Learned estimates of DFT results:

With ML-r2SCAN, we obtain for Ba4Y3 in I4/mmm an elastic tensor component C11 of 30 GPa.
With ML-r2SCAN, we obtain for Y2PtRh3 in R-3m an elastic tensor component C11 of 280 GPa.
With ML-r2SCAN, we obtain for Sc4BS3 in Cmmm an elastic tensor component C11 of 205 GPa.
Calculations on Al3Pt2Cu3 in P-62m with ML-r2SCAN yield an elastic tensor component C11 of 241 GPa.
Calculations on Sr3Au4Sb4 in Immm with ML-r2SCAN yield an elastic tensor component C11 of 87 GPa.
With ML-r²SCAN+rVV10, we obtain for CrBAs3 in P1 an elastic tensor component C11 of 184 GPa.
Calculations on Ag2Al2Te3S in R-3 with ML-r2SCAN yield an elastic tensor component C11 of 70 GPa.
Calculations on LaAg2GaAl in P4/nmm with ML-r2SCAN yield an elastic tensor component C11 of 129 GPa.
Calculations on CoPt4Cu5 in P-1 with ML-r2SCAN yield an elastic tensor component C11 of 308 GPa.
With ML-r²SCAN+rVV10, we obtain for Ba3Ge2Bi2 in Immm an elastic tensor component C11 of 60 GPa.
Calculations on WSiB in Cmcm with ML-r2SCAN yield an elastic tensor component C11 of 471 GPa.
With ML-r2SCAN, we obtain for Sr3Ca4La6Bi3 in R-3 an elastic tensor component C11 of 50 GPa.
Calculations on LaZrAg2 in R-3m with ML-r²SCAN+rVV10 yield an elastic tensor component C11 of 104 GPa.
Calculations on Y3Bi2Te in Immm with ML-r²SCAN+rVV10 yield an elastic tensor component C11 of 131 GPa.
Calculations on Ba3LaIn2Cu2Au3 in P2/m with ML-r2SCAN yield an elastic tensor component C11 of 61 GPa.
Calculations on In2CrZr2S6 in C2/m with ML-r2SCAN yield an elastic tensor component C11 of 79 GPa.
With ML-r²SCAN+U, we obtain for Er2BiO2 in I4/mmm an elastic tensor component C11 of 168 GPa.
Calculations on Y2ZnCu3 in P4/mmm with ML-r2SCAN yield an elastic tensor component C11 of 113 GPa.
Calculations on HfScBiS7 in C2/m with ML-r²SCAN+rVV10 yield an elastic tensor component C11 of 77 GPa.
Calculations on MgZr2Cu2 in P4/mbm with ML-r2SCAN yield an elastic tensor component C11 of 153 GPa.
Calculations on Ba2CaAl2Ge2 in Immm with ML-r2SCAN yield an elastic tensor component C11 of 90 GPa.
Calculations on Ti4Nb4Zn4Cu3Ru3 in P4mm with ML-r2SCAN yield an elastic tensor component C11 of 255 GPa.
With ML-r2SCAN, we obtain for Sr6Al2SiPd9 in P2/m an elastic tensor component C11 of 93 GPa.
Calculations on Ba2Mg3Cu2 in C2/m with ML-r2SCAN yield an elastic tensor component C11 of 45 GPa.
With ML-r2SCAN, we obtain for Ti8Al4Ta3N in P-3m1 an elastic tensor component C11 of 252 GPa.
Calculations on YbZn2As2 in P-3m1 with ML-r2SCAN yield an elastic tensor component C11 of 131 GPa.
With ML-r2SCAN, we obtain for LuIr4B4 in P42/nmc an elastic tensor component C11 of 438 GPa.
With ML-r²SCAN+rVV10, we obtain for Ba7Ca7PN3 in I4/mmm an elastic tensor component C11 of 44 GPa.
With ML-r2SCAN, we obtain for Sc2Rh4InGa in P4/mmm an elastic tensor component C11 of 285 GPa.
With ML-r2SCAN, we obtain for CaSrCo2As4 in Amm2 an elastic tensor component C11 of 124 GPa.
Calculations on W2Si3Fe in P63/mmc with ML-r2SCAN yield an elastic tensor component C11 of 440 GPa.
With ML-r2SCAN, we obtain for BaZr9Al6Zn2Si5 in Pm an elastic tensor component C11 of 198 GPa.